Learned estimates of DFT results for possibly hypothetical materials (not first-principles results)

ML-r²SCAN+rVV10 run on I4/mmm Ba₂PbO₄(001)/Fm-3m Ni(111) interface (remark: this method failed a lab check) finished: work of separation = 1.48 J/m²
ML-r²SCAN+rVV10 run on F-43m CdTe(110)/Pmn2₁ Cu₂CdSiSe₄(010) interface (remark: this method failed a lab check) finished: work of separation = 0.31 J/m²
ML-r²SCAN+rVV10 run on P-31m SrSb2O6(10-12) on Fm-3m Cu(110), fit 4 (remark: this method failed a lab check) finished: work of separation = 1.69 J/m²
ML-r²SCAN+rVV10 run on I4/mcm Cr₅B₃(101)/P2₁/c Ag₂SiS₃(001) interface (remark: this method failed a lab check) finished: work of separation = 2.12 J/m²
ML-r²SCAN+rVV10 run on P63/mmc Mo2GaC(0001) on P212121 GeF2(011) (remark: this method failed a lab check) finished: work of separation = 1.96 J/m²
ML-r²SCAN+rVV10 run on P4/nmm CuMnAs(100)/R-3m RbNdS₂(0001) interface (remark: this method failed a lab check) finished: work of separation = 0.30 J/m²
ML-r²SCAN+rVV10 run on I4/mmm In(001) on I-42d AgInSe2(110) (remark: this method failed a lab check) finished: work of separation = 0.63 J/m²
ML-r²SCAN+rVV10 run on Fm-3m RbF(100)/P2₁/c TaON(100) interface (remark: this method failed a lab check) finished: work of separation = 0.44 J/m²
ML-r²SCAN+rVV10 run on P4/nmm SmSF(001)/R-3m Ba₃Nb₂O₈(01-12) interface, lattice match 2 (remark: this method failed a lab check) finished: work of separation = 0.81 J/m²
ML-r²SCAN+rVV10 run on Fm-3m Au(111)/Pm-3m KNiF₃(110) interface (remark: this method failed a lab check) finished: work of separation = 0.51 J/m²
ML-r²SCAN+rVV10 run on Fm-3m Li2Te(110) on Fm-3m PbSe(100) (remark: this method failed a lab check) finished: work of separation = 0.43 J/m²
ML-r²SCAN+rVV10 run on Fm-3m SnTe(110)/C2/m SrBi₂O₄(100) interface (remark: this method failed a lab check) finished: work of separation = 0.31 J/m²